Substitutional C on the As site (CAs) in trigonal Cu2Mg2Sr3As4 (space group #164) was studied in ML-HSE06 (remark: further charges may be stable), where its transition level above valence band (0/-1) equals 0.01 eV.
Within ML-r2SCAN+rVV10, cubic Au (111) on monoclinic HfSe3 (001) (remark: this method failed a lab check) is found to have a work of separation of 0.68 J/m².
the junction between In0.125Ga0.875As0.6875P0.3125 and Si (substrate: Si0.21875Ge0.78125(001)) was studied in ML-HSE06+SOC (remark: this method failed a lab check), where its hole barrier from the first layer into the second equals 0.06 eV.
The (110) surface plane of orthorhombic VBiPb2Se6 (space group #36) was studied in ML-r2SCAN, where its ionization potential equals 5.43 eV.
the junction between BaTiO3 and BaTiO3 (substrate: BaSnO3(001)) was studied in an ML model of a dielectric-dependent hybrid+SOC (remark: this method failed a lab check), where its hole barrier from the first layer into the second equals 0.03 eV.
Within ML-r2SCAN+rVV10, bilayer FeI2 (remark: this method failed a lab check) is found to have a work of separation of 0.216 J/m².
orthorhombic ThBaS3 (space group #62) (temperature: 300) was studied in ML-r2SCAN, where its mean lattice thermal conductivity with one isotope of each element at 300 K by the Boltzmann equation in r2SCAN equals 1.38 W/(m K).
S and Se on each other's sites in In3SeS3 (space group I4132) (charge: 0) was studied in ML-r2SCAN, where its energy to exchange two nearby atoms equals -0.08 eV.
tetragonal La2Y2Ba2S (space group #139) was studied in ML-r2SCAN+rVV10, where its predicted band gap equals 0.00 eV.
trigonal Al2Zn7 (space group #162) was studied in ML-r2SCAN, where its plasma frequency equals 9.74 eV.
The (21-30) surface plane of hexagonal Mo3BaTe3 (space group #176) was studied in ML-r2SCAN+rVV10, where its work function equals 3.24 eV.
amorphous Ge20As14Te56Se10 was studied in an ML model of a learned potential, where its density equals 5.11 g/cm³.
The (001) surface of Al2SnTe2S2 (space group P21/m) was studied in ML-r2SCAN+rVV10, where its surface energy equals 0.16 J/m2.
orthorhombic GaCa2AsN4 (space group #31) was studied in ML-r2SCAN (remark: without LO-TO splitting), where its highest zone-center phonon equals 801 cm-1.
Within ML-HSE06, the O self-interstitial (O_i) in monoclinic BaAl2O4 (barium aluminate) (space group #12) (remark: further charges may be stable) is found to have a transition level above valence band (0/-1) of 2.55 eV.
The (012) surface plane of y-yttrium disilicate was studied in ML-r2SCAN, where its ionization potential equals 6.85 eV.